Crystal & Symmetry & Functional & Effective mass of holes in the a–b plane [mₑ] \\
\hline
C₁₆H₄₀Br₆Mg₄O₅ & I-4, #82 & ML-r2SCAN+rVV10 & 12.3 \\
CdCuF₄ & I4/mcm, #140 & ML-r2SCAN+U+rVV10 & 15.9 \\
PaNaPN & P4/nmm, #129 & ML-DFT-r2SCAN & 0.37 \\
VK₃O₃Se & R3c, #161 & ML-DFT-r2SCAN & 17.7 \\
NaCsPI & P3m1, #156 & ML-r2SCAN+rVV10 & 2.90 \\
NiCdO₂ & P-4m2, #115 & ML-DFT-r2SCAN & 2.33 \\
YSr₃SbO₆ & R-3c, #167 & ML-DFT-r2SCAN & 3.7 \\
Sm3MnBS7 & P63 & ML-DFT-r2SCAN & 3.5 \\
Fr3K2CeF9 & P-3m1 & ML-DFT-r2SCAN & 18.1 \\
CrIn₂F₆ & P-3m1, #164 & ML-DFT-r2SCAN & 11.9 \\
SrHgO2 & R-3m & ML-DFT-r2SCAN & 2.32 \\
GdZn3V4O12 & R-3 & ML-r2SCAN+U & 4.6 \\